Neural-network predictions for possibly hypothetical materials (not calculations):

Task: estimate the ML-PBEsol result for the (010) surface of SrLa3Ni2C4 (Amm2).
Answer: surface energy 1.0 J/m2

Q: What does ML-r2SCAN+U+rVV10 give for As₅O₁₀Rh₂(001) (No. 2)?
A: The surface energy is 0.2 J/m2.

Q: What does ML-r2SCAN give for AgMnRe₂(101̄0) (No. 194)?
A: The surface energy is 2.0 J/m2.

Task: estimate the ML-r2SCAN result for AlAuSi₂(015) (No. 44).
Answer: surface energy 0.9 J/m2

Q: What does ML-r2SCAN give for Cs₃NaS₇Si₂Zn(010) (No. 1)?
A: The surface energy is 0.2 J/m2.

Q: What does ML-RPBE give for rock-salt gadolinium monotelluride(311)?
A: The surface energy is 0.4 J/m2.

Task: estimate the ML-r2SCAN result for O₂₁Pt₈Ru₄S₃(301) (No. 58).
Answer: surface energy 1.3 J/m2

Task: estimate the ML-r2SCAN result for the (111) surface of Fe3Pt (Pm-3n).
Answer: surface energy 2.3 J/m2